# Predictions of a model fitted to DFT (not simulated directly)

amorphous (ZnO)0.476(SnO2)0.333(In2O3)0.119(Al2O3)0.071 was studied in ML-r2SCAN+rVV10 (remark: a learned potential made the glass), where its ⟨CN_cation⟩ equals 5.05.
amorphous Te61W19Si20 oxide was studied in ML-r2SCAN+rVV10 (remark: a learned potential made the glass), where its ⟨CN_cation⟩ equals 4.33.
Within ML-r2SCAN+rVV10, amorphous Si72Y15La13 oxide (remark: a learned potential made the glass) is found to have a ⟨CN_cation⟩ of 4.71.
Within ML-r2SCAN+rVV10, amorphous B65Y35 oxide (remark: a learned potential made the glass) is found to have a ⟨CN_cation⟩ of 4.57.
Within ML-r2SCAN+rVV10, amorphous Hf54Sc24Al13Si9 oxynitride with 50% N (remark: a learned potential made the glass) is found to have a ⟨CN_cation⟩ of 5.40.
Within ML-r2SCAN+rVV10, amorphous (La2O3)0.488(Ta2O5)0.165(TiO2)0.347 (remark: a learned potential made the glass) is found to have a ⟨CN_cation⟩ of 6.58.
amorphous Y₂O₃–SrO–BaO–Nb₂O₅ (56.3 mol% Y₂O₃, 28.6 mol% SrO, 12.7 mol% BaO, 2.4 mol% Nb₂O₅) was studied in ML-r2SCAN+rVV10 (remark: a learned potential made the glass), where its ⟨CN_cation⟩ equals 5.94.
Within ML-r2SCAN+rVV10, amorphous SiO₂–La₂O₃–B₂O₃ (87.6 mol% SiO₂, 7.9 mol% La₂O₃, 4.5 mol% B₂O₃) (remark: a learned potential made the glass) is found to have a ⟨CN_cation⟩ of 4.24.
Within ML-r2SCAN+rVV10, amorphous (In2O3)0.613(TiO2)0.274(ZnO)0.113 (remark: a learned potential made the glass) is found to have a ⟨CN_cation⟩ of 5.56.
Within ML-r2SCAN+rVV10, amorphous (Al2O3)0.56(Sc2O3)0.44 (remark: a learned potential made the glass) is found to have a ⟨CN_cation⟩ of 5.14.
amorphous (La2O3)0.67(Nb2O5)0.26(Y2O3)0.07 was studied in ML-r2SCAN+rVV10 (remark: a learned potential made the glass), where its ⟨CN_cation⟩ equals 6.61.
Within ML-r2SCAN+rVV10, amorphous (B2O3)0.285(Al2O3)0.254(SiO2)0.462 (remark: a learned potential made the glass) is found to have a ⟨CN_cation⟩ of 3.72.
amorphous (Nb2O5)0.709(HfO2)0.291 was studied in ML-r2SCAN+rVV10 (remark: a learned potential made the glass), where its ⟨CN_cation⟩ equals 5.71.
Within ML-r2SCAN+rVV10, amorphous (TiO2)0.84(SrO)0.09(BaO)0.07 (remark: a learned potential made the glass) is found to have a ⟨CN_cation⟩ of 6.07.
amorphous (HfO2)0.538(La2O3)0.17(TeO2)0.292 was studied in ML-r2SCAN+rVV10 (remark: a learned potential made the glass), where its ⟨CN_cation⟩ equals 5.91.
amorphous Si48Ti44Al8 oxide was studied in ML-r2SCAN+rVV10 (remark: a learned potential made the glass), where its ⟨CN_cation⟩ equals 4.44.
Within ML-r2SCAN+rVV10, amorphous (HfO2)0.958(Y2O3)0.042 (remark: a learned potential made the glass) is found to have a ⟨CN_cation⟩ of 6.46.
Within ML-r2SCAN+rVV10, amorphous (GeO2)0.728(Al2O3)0.235(TiO2)0.037 (remark: a learned potential made the glass) is found to have a ⟨CN_cation⟩ of 4.38.
amorphous (HfO2)0.68(WO3)0.32 was studied in ML-r2SCAN+rVV10 (remark: a learned potential made the glass), where its ⟨CN_cation⟩ equals 5.92.
Within ML-r2SCAN+rVV10, amorphous (SiO2)0.48(HfO2)0.34(ZrO2)0.13(MgO)0.05 (remark: a learned potential made the glass) is found to have a ⟨CN_cation⟩ of 5.00.
amorphous (Ta2O5)0.307(SiO2)0.575(HfO2)0.118 was studied in ML-r2SCAN+rVV10 (remark: a learned potential made the glass), where its ⟨CN_cation⟩ equals 4.82.
Within ML-r2SCAN+rVV10, amorphous W0.94Ta0.06O2.051N0.613 (remark: a learned potential made the glass) is found to have a ⟨CN_cation⟩ of 5.10.
amorphous Si48La36Fe16 oxynitride with 50% N was studied in ML-r2SCAN+rVV10 (remark: a learned potential made the glass), where its ⟨CN_cation⟩ equals 5.16.
Within ML-r2SCAN+rVV10, amorphous (GeO2)0.558(PbO)0.23(La2O3)0.109(Nb2O5)0.103 (remark: a learned potential made the glass) is found to have a ⟨CN_cation⟩ of 5.27.
Within ML-r2SCAN+rVV10, amorphous Hf0.42Y0.21P0.19Al0.18O0.76N0.76 (remark: a learned potential made the glass) is found to have a ⟨CN_cation⟩ of 5.28.
amorphous B55Si45 oxynitride with 72% N was studied in ML-r2SCAN+rVV10 (remark: a learned potential made the glass), where its ⟨CN_cation⟩ equals 3.49.
amorphous (In2O3)0.57(Ta2O5)0.25(Na2O)0.18 was studied in ML-r2SCAN+rVV10 (remark: a learned potential made the glass), where its ⟨CN_cation⟩ equals 5.66.
amorphous Ti85La9Zr6 oxide was studied in ML-r2SCAN+rVV10 (remark: a learned potential made the glass), where its ⟨CN_cation⟩ equals 5.96.
amorphous La42Ge32P26 oxynitride with 16% N was studied in ML-r2SCAN+rVV10 (remark: a learned potential made the glass), where its ⟨CN_cation⟩ equals 5.51.
amorphous (In2O3)0.492(TiO2)0.238(Ta2O5)0.095(ZnO)0.175 was studied in ML-r2SCAN+rVV10 (remark: a learned potential made the glass), where its ⟨CN_cation⟩ equals 5.56.
Within ML-r2SCAN+rVV10, amorphous (GeO2)0.88(SiO2)0.12 (remark: a learned potential made the glass) is found to have a ⟨CN_cation⟩ of 4.04.
amorphous Si55Zr23Al15C7 oxynitride with 24% N was studied in ML-r2SCAN+rVV10 (remark: a learned potential made the glass), where its ⟨CN_cation⟩ equals 4.44.